Surrogate-model predictions

formula, space group, case, method, result
GaN, -, pair made of C replacing Ga and a N-on-Ga antisite (CGa–NGa), ML-predicted HSE, "complex binding energy (Fermi level in the middle of the gap, positive means attraction) 1.5 eV"
beta-Si₃N₄, -, pair made of S replacing N and a native N interstitial (S_N–Nᵢ), surrogate HSE, "complex binding energy (Fermi level in the middle of the gap, positive means attraction) 1.5 eV"
α-Al2O3, R-3c, Li on Al's site next to Y on Al's site, estimated HSE, "complex binding energy (neutral defects, positive means attraction) 0.74 eV"
tetragonal SrTiO₃, -, pair made of Se replacing O and C in an interstitial position (Se_O–Cᵢ), ML-predicted HSE, "complex binding energy (Se_O× + Cᵢ• ⇌ (Se_O–Cᵢ)•, positive means attraction) 0.14 eV"
fluorite CaF₂, -, pair made of Ni replacing Ca and Cr in an interstitial position (Ni_Ca–Crᵢ), ML-predicted HSE, "complex binding energy (Ni_Ca′′ + Crᵢ× ⇌ (Ni_Ca–Crᵢ)′′, positive means attraction) 1.43 eV"
hafnon (HfSiO₄), -, pair made of Zr replacing Hf and Cu in an interstitial position (Zr_Hf–Cuᵢ), ML-predicted HSE, "complex binding energy (Zr_Hf× + Cuᵢ′ ⇌ (Zr_Hf–Cuᵢ)′, positive means attraction) 0.53 eV"
rutile GeO2, P42/mnm, As on O's site next to Ca on Ge's site, surrogate HSE, "complex binding energy (As_O′ + Ca_Ge′′ ⇌ (As_O–Ca_Ge)′′′, positive means attraction) -0.92 eV"
4H-SiC, -, pair made of As replacing Si and S replacing C (AsSi–SC), estimated HSE, "complex binding energy (As_Si• + S_C• ⇌ (As_Si–S_C)••, positive means attraction) -0.21 eV"